Neural-network predictions.

Task: estimate the ML-HSE06 + spin-orbit coupling result for Ga0.4375In0.5625As/Al0.1875In0.8125As, strained to InP (001) (remark: this method failed a lab check).
Answer: VBO (In0.5625Ga0.4375As relative to In0.8125Al0.1875As) 0.02 eV

Task: estimate the ML-r2SCAN+rVV10 with HSE06 band edges result for an antimony-on-tellurium antisite in LaSb3Te6 (R-3m) (in the growth that favours it most) (remark: further charges may be stable).
Answer: E_form (EF at midgap) 0.36 eV

Task: estimate the ML-r2SCAN+rVV10 result for Sr2CaF6 (P4_2/mnm).
Answer: formation energy per atom -3.92 eV atom⁻¹

Q: What does ML-r2SCAN+rVV10 give for non-crystalline Sn–Ge–Te (36 at.% Sn, 40 at.% Ge and 24 at.% Te) (remark: a learned potential made the glass)?
A: The density (d) is 5.78 g cm⁻³.

Q: What does ML-DFT-r2SCAN give for Ba2Ru2C3 (P2_1/c)?
A: The estimated energy gap is 0.00 eV.

Q: What does ML-HSE06 + spin-orbit coupling give for In0.625Ga0.375P/Al0.5625Ga0.4375As on InP(110) (remark: this method failed a lab check)?
A: The CBO (Al0.5625Ga0.4375As relative to In0.625Ga0.375P) is 0.35 eV.

Q: What does ML-r2SCAN+rVV10 give for non-crystalline InPGeSiOx (In:P:Ge:Si = 60:23:13:4) (remark: a learned potential made the glass)?
A: The ΔEf is -2.05 eV atom⁻¹.

Q: What does ML-r2SCAN+D3 give for non-crystalline Ge–Si–Se (6 at.% Ge, 39 at.% Si and 55 at.% Se) (remark: a learned potential made the glass)?
A: The estimated Eg (without band tails) is 2.01 eV.

Task: estimate the ML-DFT-r2SCAN result for KLiEu6F14 (I4cm).
Answer: hole effective mass 41 m_e

Task: estimate the ML-r2SCAN+rVV10 result for 1L-Bi2Se3 on a PdTe2 electrode.
Answer: unrelaxed interfacial cleavage energy 0.30 J m⁻²

Q: What does ML-DFT-r2SCAN give for the (10-12) face of Ba13In2Hg2Pt5 (P6_3mc)?
A: The surface energy σ is 0.44 J m⁻².

Q: What does ML-r2SCAN+rVV10 give for K3TlSnO2F4 (Aea2)?
A: The average electron effective mass is 0.84 m_e.

Q: What does ML-r2SCAN+rVV10 with HSE06 band edges give for ZnWO4(010) with a Hf(0001) overlayer?
A: The barrier height ΦBn is 0.42 eV.

Task: estimate the ML-RPBE result for the (221) face of YAg3Al2 (Cmmm).
Answer: RPBE-calculated adsorption energy E_ads for CH3 0.50 eV

Q: What does ML-r2SCAN with HSE06 band edges give for a substitutional chlorine impurity at the oxygen site in YCuO2 (P6_3/mmc) (in the growth that favours it most) (remark: further charges may be stable)?
A: The E_form (EF at midgap) is 2.57 eV.

Q: What does ML-r2SCAN+rVV10 give for La4Pt3Si (Pmm2)?
A: The ωp is 3.41 eV.

Q: What does ML-r2SCAN+D3 give for non-crystalline As–Sb–Te (12 at.% As, 43 at.% Sb and 45 at.% Te) (remark: a learned potential made the glass)?
A: The formation energy E_f is 0.03 eV atom⁻¹.

Task: estimate the ML-r2SCAN+rVV10 result for Co(0001) on W2C(111) (ζ-Fe2N structure) (remark: this method failed a lab check).
Answer: work of separation 3.82 J m⁻²

Task: estimate the ML-HSE06 + spin-orbit coupling result for In0.375Ga0.625As/In0.25Al0.6875Ga0.0625As on InP(001) (remark: this method failed a lab check).
Answer: CBO (In0.25Al0.6875Ga0.0625As relative to In0.375Ga0.625As) 0.77 eV

Q: What does ML-RPBE give for the (001) surface of Zr3Sc3Cu3Ir13Ru2 (Pma2)?
A: The ΔE_H (RPBE) is -0.56 eV.

Task: estimate the ML model of the study of a defect (r2SCAN, against HSE06's band edges) result for a hydrogen interstitial in Bi10Se3O24 (C2) (remark: further charges may be stable).
Answer: E_form (mid-gap Fermi level, growth conditions favoring the defect) 0.27 eV

Q: What does ML-r2SCAN+rVV10 with HSE06 band edges give for monolayer WS2 on RhTe2 (remark: this method failed a lab check)?
A: The barrier height ΦBn is 1.12 eV.

Task: estimate the ML-r2SCAN+rVV10 with HSE06 band edges result for monolayer GeSe on Sb(0001) (remark: this method failed a lab check).
Answer: barrier height ΦBn 1.05 eV

Q: What does ML-r2SCAN+rVV10 with HSE06 band edges give for a GaSb(110) (F-43m)/GeTe(100) (Fm-3m) junction?
A: The VBO (GaSb relative to GeTe) is -0.12 eV.

Task: estimate the ML-DFT-r2SCAN result for Ag2Sc12Li10CuSb12S2 (Pmm2).
Answer: formation energy per atom -1.02 eV atom⁻¹

Q: What does ML-r2SCAN+rVV10 give for the (11-23) face of Cu2Cr3GeS8 (R-3m)?
A: The vacuum work function is 5.59 eV.

Q: What does ML-DFT-r2SCAN give for the (310) face of Mg2CdP2 (Cmc2_1)?
A: The ionization potential is 4.51 eV.

Task: estimate the ML-DFT-r2SCAN result for the (100) surface of La3WO6(BO3) (P21).
Answer: surface energy σ 0.83 J m⁻²

Q: What does ML-DFT-PBEsol give for MnRh3C (Pm-3m)?
A: The formation energy per atom is 0.07 eV atom⁻¹.

Q: What does ML-r2SCAN with HSE06's shift give for amorphous Ge24P6Se47Te23 (remark: a learned potential made the glass; this method failed a lab check)?
A: The estimated optical band gap (Tauc) is 1.13 eV.

Q: What does ML-r2SCAN+rVV10 give for Al-terminated AlB2(0001) with a Pt(111) overlayer (remark: this method failed a lab check)?
A: The work of separation is 4.55 J m⁻².

Task: estimate the ML-r2SCAN, quasi-harmonic to first order result for La2InSi2 (Pbam).
Answer: average linear CTE at 300 K (r2SCAN) 12.3 ×10⁻⁶ K⁻¹